The standard ML-estimated lattice parameter a of Ag2Nb (space group I4/mmm) is 2.25 angstroms.